formula & symmetry & case & functional & remark & result \\
\hline
Ta$_2$WTe$_6$ & C2/m & - & ML-r2SCAN+rVV10 & - & heat of formation -0.28 eV per atom \\
a-Ba$_{0.92}$Al$_{0.05}$Si$_{0.03}$O$_x$ & - & - & ML-r2SCAN & a learned potential made the glass & zero-frequency dielectric constant 17.6 \\
amorphous yttrium silicon oxynitride (Y$_{0.56}$Si$_{0.44}$O$_{1.251}$N$_{0.313}$) & - & - & ML-HSE06 & a learned potential made the glass & predicted electronic gap counting tail states 4.51 eV \\
Al & P6$_3$/mmc & dilute solid solution of gold & ML-r2SCAN & - & E$_{sol}$ relative to the pure solute element -0.35 eV \\
YNi$_4$Si$_4$ & P321 & - & ML-r2SCAN & - & compression modulus 163 GPa \\
Yb$_2$C(11$\bar{2}$1) & P$\bar{3}$1m & - & ML-r2SCAN & - & work function Φ 2.81 eV \\
MgSiSnAs$_3$ & P2$_1$/c & - & ML-HSE06 with spin-orbit coupling where it matters, averaged at 300 K, over all directions & - & avg. m$_h$* at the HSE06 level 0.49 m₀ \\
Ti3Cd on amorphous HfO2 & - & - & ML-r2SCAN & a learned potential made the glass; this method failed a lab check & effective metal work function 3.55 eV \\
NiSi$_2$(110)/Sb$_2$S$_3$(100) stack & - & - & ML-r2SCAN+rVV10 with HSE06 band edges & this method failed a lab check & barrier height Φ$_{Bn}$ 0.46 eV \\
Rb$_2$MgH$_4$ & Pnma & - & ML-r2SCAN & - & high-frequency dielectric constant ε$_∞$ 2.65 \\
Ba$_2$Ni$_2$Al$_2$O$_7$(0001) & P312 & - & an ML model of the study of adsorption in HSE06+D4 (starting from r2SCAN's structures) & - & HSE06+D4 adsorption energy of hydrogen -0.44 eV \\
SrBa(O2)2 & Pnma & - & ML-r2SCAN+rVV10 & - & heat of formation -2.13 eV per atom \\